Machine-learning estimates for real and hypothetical materials (not calculations)

MnZrF6·5H2O (No. 5) by ML-r²SCAN+U+rVV10 and HSE06 → high-frequency dielectric constant ε∞ 2.17
Pb2NiWO6 (lead nickel tungsten oxide) (No. 12) by ML-HSE06, on the structure from r²SCAN+U → high-frequency dielectric constant ε∞ 6.00
Ca3Al5AuO12 (calcium aluminum gold oxide) (No. 33) by ML-HSE06 → high-frequency dielectric constant ε∞ 2.98
CoB2O4 (No. 227) by ML-PBEsol+U → high-frequency dielectric constant ε∞ 3.78